Machine-learning estimates, not calculations

When Pm-3m NiAl(110) on F-43m BAs(100) is calculated with estimated r²SCAN+rVV10 (remark: this method failed a lab check: work of separation), the interface separation energy is 2.19 J/m2. We ran estimated r²SCAN+rVV10 on a B2 VTc(110)/Mn5Si3-type Y₅Si₃(0001) junction and found that its interface separation energy is 3.34 J/m2. When I4/mmm SnF4(001) on Fm-3m CaSe(100) is calculated with estimated r²SCAN+rVV10, the interface separation energy is 0.55 J/m2. We ran estimated r²SCAN+rVV10 on Sr(001) on HfO2(210) (polar orthorhombic hafnia structure) (remark: this method failed a lab check: a work of adhesion's change between two substrates) and found that its work of interfacial separation per unit area is 1.39 J/m2. When a C15 YRh₂(111)/α-W(111) junction is calculated with estimated r²SCAN+rVV10, the interface separation energy is 4.16 J/m2. We ran estimated r²SCAN+rVV10 on Pt3Sn(111) on NaTaO3(001) (orthorhombic perovskite structure) (remark: this method failed a lab check: a work of adhesion's change between two substrates) and found that its work of interfacial separation per unit area is 0.84 J/m2. We ran estimated r²SCAN+rVV10 on Pm-3m NbIr3(110) on C2/m Al2O3(100) (remark: this method failed a lab check: work of separation) and found that its interface separation energy is 1.36 J/m2. We ran estimated r²SCAN+rVV10 on a hexagonal WB₂(101̄2)/MAX-phase Ti₂GaN(0001) junction and found that its interface separation energy is 5.28 J/m2. We ran estimated r²SCAN+rVV10 on Fd-3m Ca2Ta2O7(110) on Fm-3m Na2O(110) and found that its interface separation energy is 1.28 J/m2. We ran estimated r²SCAN+rVV10 on a cubic Fe(100)/rhombohedral NaLuS₂(101̄4) junction (remark: this method failed a lab check: work of separation) and found that its interface separation energy is 1.37 J/m2. We ran estimated r²SCAN+rVV10 on C2/m CuAl(10-1) on Cmce KO(111) (remark: this method failed a lab check: work of separation) and found that its interface separation energy is 0.92 J/m2. When a hexagonal AuSn(101̄0)/Chevrel-phase Mo₃Te₄(011̄2) junction is calculated with estimated r²SCAN+rVV10, the interface separation energy is 0.77 J/m2. When a hexagonal Zr(0001)/fluorite-type NiSi₂(111) junction is calculated with estimated r²SCAN+rVV10, the interface separation energy is 3.66 J/m2. When an orthorhombic CrB(021)/L12 HfIr₃(110) junction is calculated with estimated r²SCAN+rVV10, the interface separation energy is 6.9 J/m2. We ran estimated r²SCAN+rVV10 on a fcc Pt(111)/cubic InSb(110) junction (remark: this method failed a lab check: work of separation) and found that its interface separation energy is 2.27 J/m2. When a tetragonal Ta₂Si(211)/MAX-phase Ti₂GaN(101̄0) junction is calculated with estimated r²SCAN+rVV10, the interface separation energy is 2.33 J/m2. When I4/mmm NbPd3(101) on Fm-3m Au(111) is calculated with estimated r²SCAN+rVV10, the interface separation energy is 3.85 J/m2. We ran estimated r²SCAN+rVV10 on an orthorhombic LaRh(010)/monoclinic TaAs₂(201̄) junction and found that its interface separation energy is 1.96 J/m2. We ran estimated r²SCAN+rVV10 on Ta(110) on BaF2(111) (fluorite structure) (remark: this method failed a lab check: a work of adhesion's change between two substrates) and found that its work of interfacial separation per unit area is 0.79 J/m2. When a NaCl-type HoAs(100)/cubic LaSe(100) junction is calculated with estimated r²SCAN+rVV10, the interface separation energy is 0.95 J/m2. We ran estimated r²SCAN+rVV10 on TiAl(101) bonded to PtSi(011) (remark: this method has passed no lab check, and failed one on pairs that react) and found that its work of interfacial separation per unit area is 2.93 J/m2. We ran estimated r²SCAN+rVV10 on W(110) bonded to Ga-terminated Ti₂GaC(0001) (remark: this method has passed no lab check, and failed one on pairs that react) and found that its work of interfacial separation per unit area is 4.51 J/m2. We ran estimated r²SCAN+rVV10 on a trigonal InSiTe₃(0001)/trigonal AgScSe₂(0001) junction and found that its interface separation energy is 0.74 J/m2. When an orthorhombic PtGe(101)/cubic GeTe(111) junction is calculated with estimated r²SCAN+rVV10 (remark: this method failed a lab check: work of separation), the interface separation energy is 1.33 J/m2.